Surrogate-model predictions

Compound & Symmetry & Case & Method & Remark & Result \\
\hline
3C-SiC & - & Mg on the Si sublattice with Cl on the C sublattice as its nearest neighbour & ML-predicted HSE06 & shallow levels aren't counted & E(+2/+1) − E_VBM 0.02 eV \\
monoclinic HfO2 & - & nearest-neighbor pair of an extra, interstitial Co atom and a Sn_Hf substitution & surrogate HSE06 & - & binding energy for Sn_Hf(0) + Co_i(+3) → Sn_Hf–Co_i(+3) 0.2 eV \\
orthorhombic Si2N2O & - & vacancy on the N sublattice and Hf substituting for Si on neighbouring sites & surrogate HSE06 & - & complex binding energy, Hf_Si(0) + v_N(-1) → Hf_Si–v_N(-1) 1.51 eV \\
diamond (C) & - & nearest-neighbour configuration of the F interstitial and the S-on-C substitution & ML-estimated HSE06 & shallow levels aren't counted & transition level above valence band (0/-1) 4.56 eV \\
wurtzite ZnO & P63mc & Ga occupying one Zn site in the first coordination shell of the Ni_i defect & ML-HSE06 & shallow levels aren't counted & +2/+1 level relative to the VBM 1.66 eV \\
wurtzite AlN & - & Li substituting for Al paired with a missing Al atom & ML-predicted HSE06 & - & binding energy with pair and constituents neutral 1.26 eV \\
α-Al2O3 & - & one I atom in place of a host O atom as a nearest neighbour of substitutional Fe on the Al site & ML-estimated HSE06 & shallow levels aren't counted & transition level above valence band (+2/+1) 1.11 eV \\
wurtzite GaN & P63mc & carbon at a nitrogen site next to selenium in place of one nitrogen atom & ML-HSE06 & - & energy gain upon C_N(0) + Se_N(+1) → C_N–Se_N(+1) 0.27 eV \\
alpha-quartz SiO2 & P3221 & substitutional Zr on the Si site paired with substitutional Ba on the Si site at nearest-neighbour distance & estimated HSE06 & - & binding energy of the -2 complex 0.23 eV \\
rock-salt MgO & - & Ag replacing a Mg atom paired with a La atom occupying a Mg site & ML-estimated HSE06 & - & binding energy (positive if they attract) (Ag_Mg(-1) + La_Mg(+1) → Ag_Mg–La_Mg(0)) 0.52 eV \\
rutile (TiO2) & - & F on O's site next to Lu on Ti's site & ML-estimated HSE06 & - & binding energy for E_F pinned at mid-gap 0.08 eV \\
hafnon, HfSiO4 & - & S substituting for O next to a Zn atom occupying a Si site & ML-estimated HSE06 & - & energy released by the reaction S_O(+4) + Zn_Si(0) → S_O–Zn_Si(+4) 4.9 eV \\
β-Ga2O3 & - & Cl_i defect as a nearest neighbour of Se substituting for O & estimated HSE06 & shallow levels aren't counted & +3/+1 level below the conduction band minimum 2.97 eV \\
sphalerite ZnTe & - & Ti on Zn's site next to a vacancy of Zn & ML-predicted HSE06 & shallow levels aren't counted & -1/-2 thermodynamic level below the CBM 0.78 eV \\
bixbyite In2O3 & - & complex of lithium on the indium site and a N_i interstitial & ML-predicted HSE06 & shallow levels aren't counted & depth of the +1/0 level below the CBM 1 eV \\
rutile SnO2 & P42/mnm & Mg occupying one Sn site as a nearest neighbour of Be on the Sn sublattice & ML-estimated HSE06 & shallow levels aren't counted & position of the -2/-3 level above the VBM 2.16 eV \\
monoclinic ZrO2 & P21/c & Ga on Zr's site next to interstitial Na & ML-estimated HSE06 & shallow levels aren't counted & energy of the 0/-2 transition above the valence band top 5.16 eV \\
SiGe, ordered as zinc blende (the real alloy is random) & - & Co replacing a Ge atom paired with Ga substituting for Si & estimated HSE06 & - & binding energy with the Fermi level at mid-gap 0.21 eV \\
Au & Fm-3m & chromium migration by the vacancy mechanism, fcc, on Au's site, paired with a vacancy of Au & ML-predicted r2SCAN & - & migration barrier 0.63 eV \\
HfZrO4 & Pc & nearest-neighbour configuration of W on the Hf sublattice and one Fe atom in place of a host Hf atom, an ordered alloy & estimated HSE06 & - & binding energy (attraction positive) for Fe_Hf(-2) + W_Hf(+1) → Fe_Hf–W_Hf(-1) 0.51 eV \\
zinc-blende GaAs & - & calcium substituting for gallium paired with nitrogen at an arsenic site & ML-estimated HSE06 & - & pair binding energy at total charge -1 0.89 eV \\
silicon & - & Co_i-F_i complex & ML-estimated HSE06 & shallow levels aren't counted & CBM-referenced depth of ε(+2/0) 0.88 eV \\
InGaZnO4 & P2/m & Ta_Ga-Ga_i pair, an ordered alloy & surrogate HSE06 & shallow levels aren't counted & energy of the +2/+1 transition below the conduction band bottom 0.23 eV \\
argutite (GeO2) & - & La at a site normally held by Ge next to the C-on-Ge substitution & ML-HSE06 & - & binding energy associated with C_Ge(0) + La_Ge(0) → C_Ge–La_Ge(0) 1.46 eV \\